{"compound": "I4/mcm Co2B(110) on P4/nmm CaHI(001)", "method": "ML-r2SCAN+rVV10", "remark": "this method failed a lab check", "work of separation [J/m^2]": 0.64}
{"compound": "monoclinic Sc3MgNi", "space_group": "P21/m, No. 11", "system": "(10-2) face", "method": "ML-RPBE", "ΔE_C (RPBE) [eV]": 0.96}
{"compound": "cubic AgPd5Te8", "space_group": "F-43m, No. 216", "method": "ML-r²SCAN", "plasma frequency [eV]": 3.08}
{"compound": "P4/mmm CuAu(110) on Fm-3m LiBr(100)", "method": "ML-r2SCAN+rVV10 with HSE06 band edges", "remark": "this method failed a lab check", "n-type Schottky barrier [eV]": 3.24}
{"compound": "tetragonal TiSe4", "space_group": "P4/mcc, No. 124", "method": "ML-r²SCAN", "electrical resistivity at 300 K [micro-ohm cm]": 80}
{"compound": "NiAs (10-11) (P63/mmc) with a Co2FeSi (111) (Fm-3m) overlayer, coincidence cell 3", "method": "ML-r2SCAN+rVV10", "remark": "this method failed a lab check", "work of separation [J/m^2]": 3.77}
{"compound": "K8Ag4GaAl3N8", "space_group": "P222", "system": "temperature: 300", "method": "ML-r2SCAN+rVV10", "isotope-pure κph at room temperature, averaged over directions (BTE, r2SCAN) [W/m-K]": 2.17}
{"compound": "cubic Gd2MnN2", "space_group": "P23, No. 195", "method": "ML-r²SCAN", "formation energy per atom [eV per atom]": -1.27}